Surrogate-model predictions

surrogate HSE06 run on polar orthorhombic HfO2 in Pca21, vacancy of Hf next to interstitial O (remark: shallow levels aren't counted) finished: position of the -2/-4 level above the VBM = 2.31 eV